Estimated by a model fitted to DFT

ML-estimated HSE06 predicts that the Al_Hf-Ni_i complex in monoclinic HfO2 has a binding energy for all-neutral constituents of 3.66 eV.
ML-HSE06 gives a complex of an extra, interstitial Cl atom and a Mn atom at an interstitial site in 4H-SiC an energy gain upon Cl_i(+1) + Mn_i(+1) → Cl_i–Mn_i(+2) of 0.67 eV.
estimated HSE06 gives a complex of a carbon atom occupying an oxygen site and hafnium in place of one aluminum atom in theta-Al2O3 (C2/m) a binding energy (Fermi level at the conduction band's bottom) of 0.4 eV.